ML-r²SCAN+rVV10 predicts that Ba2SrBi2 (space group #36) has a predicted minimum direct band gap with spin-orbit coupling of 0.9 eV.
ML-r²SCAN+rVV10 gives Rb2CaHgP2 (space group #72) a predicted minimum direct band gap with spin-orbit coupling of 1.2 eV.
ML-HSE06 gives HTl3Mo2O8 (space group P63mc) a predicted minimum direct band gap with spin-orbit coupling of 4.3 eV.
ML-HSE06 predicts that AlNTe (space group #14) has a predicted minimum direct band gap with spin-orbit coupling of 1.4 eV.
ML-HSE06 gives MgSe(BO3)2 (space group #148) a predicted minimum direct band gap with spin-orbit coupling of 4.8 eV.
ML-HSE06 gives KBSe2 (space group #166) a predicted minimum direct band gap with spin-orbit coupling of 3.0 eV.
ML-r²SCAN+rVV10 predicts that Sr4AsI5 (space group #2) has a predicted minimum direct band gap with spin-orbit coupling of 2.2 eV.
ML-GW (G0W0@r²SCAN) gives Cu6GeMoS8 (space group F-43m) a predicted minimum direct band gap with spin-orbit coupling of 1.1 eV.
ML-r2SCAN predicts that RbPaGeO5 (space group #15) has a predicted minimum direct band gap with spin-orbit coupling of 3.2 eV.
ML-r2SCAN gives FrKZrO3 (space group C2/c) a predicted minimum direct band gap with spin-orbit coupling of 3.8 eV.
ML-r2SCAN gives Sc2InCO8 (space group #2) a predicted minimum direct band gap with spin-orbit coupling of 2.4 eV.
ML-HSE06 gives Nd2Si2O7 (space group #92) (remark: 4f levels left out) a predicted minimum direct band gap with spin-orbit coupling of 6.6 eV.
ML-r²SCAN+rVV10 gives RhI2F (space group C2/m) a predicted minimum direct band gap with spin-orbit coupling of 1.1 eV.
ML-HSE06 predicts that K7NaHfZr3O12 (space group #25) has a predicted minimum direct band gap with spin-orbit coupling of 4.9 eV.
ML-r²SCAN+rVV10 predicts that KPbNaCl6 (space group P-31c) has a predicted minimum direct band gap with spin-orbit coupling of 2.3 eV.
ML-r2SCAN gives CsRbXe2F14 (space group P1) a predicted minimum direct band gap with spin-orbit coupling of 3.3 eV.
ML-r²SCAN+rVV10 predicts that KErSe2 (space group #166) (remark: 4f levels left out) has a predicted minimum direct band gap with spin-orbit coupling of 3.0 eV.
ML-r²SCAN+rVV10 predicts that AgPSe (space group Pca21) has a predicted minimum direct band gap with spin-orbit coupling of 0.9 eV.
ML-HSE06 predicts that Tl3TaSe2Te2 (space group #42) has a predicted minimum direct band gap with spin-orbit coupling of 1.8 eV.
ML-r²SCAN+rVV10 predicts that LiPaIr2S6 (space group #146) has a predicted minimum direct band gap with spin-orbit coupling of 1.1 eV.
ML-r2SCAN predicts that LiBiTe2 (space group #166) has a predicted minimum direct band gap with spin-orbit coupling of 0.6 eV.
ML-r²SCAN+rVV10 gives Cd6Sb2RhI8F (space group #121) a predicted minimum direct band gap with spin-orbit coupling of 0.9 eV.
ML-r²SCAN+rVV10 gives K2RbTlTe3 (space group #12) a predicted minimum direct band gap with spin-orbit coupling of 1.1 eV.
ML-HSE06 gives V2ZnSi2SnO11 (space group #5) a predicted minimum direct band gap with spin-orbit coupling of 3.0 eV.